Neural-network predictions for possibly hypothetical materials:

With ML-r²SCAN, we obtain for CaZn3Si4O12 in C2 (at 300 K) a frequency ω at which the normalized cumulative κL reaches 90% of 215 cm-1.

With ML-r²SCAN, we obtain for ZnSiNiGeO6 in P1 (at 300 K) a frequency ω at which the normalized cumulative κL reaches 90% of 158 cm-1.

With ML-r²SCAN+U, we obtain for Ti₆TaV₃O₂₂ in No. 1 (at 300 K) a frequency ω at which the normalized cumulative κL reaches 90% of 311 cm-1.

With ML-r²SCAN+rVV10, we obtain for YAgTeS in No. 4 (at 300 K) a frequency ω at which the normalized cumulative κL reaches 90% of 129 cm-1.

Calculations on Cd₂ScNbO₆ in No. 15 (at 300 K) with ML-r²SCAN yield a frequency ω at which the normalized cumulative κL reaches 90% of 192 cm-1.

With ML-r²SCAN+rVV10, we obtain for SrCa₃Y₇Ag₇Se₁₁S₇ in No. 7 (at 300 K) a frequency ω at which the normalized cumulative κL reaches 90% of 150 cm-1.

With ML-r²SCAN+U, we obtain for Sr2Ca8Mg2CoPdO14 in P-1 (at 300 K) a frequency ω at which the normalized cumulative κL reaches 90% of 260 cm-1.

Calculations on ordered Si₀.₇₅Ge₀.₂₅Pb₃O₈ in No. 154 (at 300 K) with ML-r²SCAN yield a frequency ω at which the normalized cumulative κL reaches 90% of 170 cm-1.

Calculations on Cd₂MgSb₂ in No. 36 (at 300 K) with ML-r²SCAN+rVV10 yield a frequency ω at which the normalized cumulative κL reaches 90% of 74.2 cm-1.

Calculations on Ca₅GeSe₆ in No. 12 (at 300 K) with ML-r²SCAN+rVV10 yield a frequency ω at which the normalized cumulative κL reaches 90% of 143 cm-1.

Calculations on Zn₂(VO₄)(OH) in No. 2 (at 300 K) with ML-r²SCAN yield a frequency ω at which the normalized cumulative κL reaches 90% of 157 cm-1.

Calculations on Ba2OS in Pmn21 (at 300 K) with ML-r²SCAN+rVV10 yield a frequency ω at which the normalized cumulative κL reaches 90% of 123 cm-1.